Values estimated by a neural network for known or invented materials (not first-principles results)

InGaP2(001) with a WC overlayer | ML-r2SCAN meta-GGA | specific interface energy γ_i: 2.1 J/m2
GaN(10-10) with a Tl overlayer | ML-r2SCAN meta-GGA | specific interface energy γ_i: 1.7 J/m2
ScAl3 on InAs(001) | ML-r2SCAN meta-GGA | specific interface energy γ_i: 0.4 J/m2
Lu on CdTe(110) | ML-r2SCAN meta-GGA | specific interface energy γ_i: -1.6 J/m2
SiGe(110) with a Hf2Pd overlayer | ML-r2SCAN meta-GGA | specific interface energy γ_i: 0.3 J/m2
GaN(000-1) with an YAu overlayer | ML-r2SCAN meta-GGA | specific interface energy γ_i: 0.7 J/m2
InP(110) with a NbN overlayer | ML-r2SCAN meta-GGA | specific interface energy γ_i: 0.7 J/m2
AuGa2 on BAs(001) | ML-r2SCAN meta-GGA | specific interface energy γ_i: 0.6 J/m2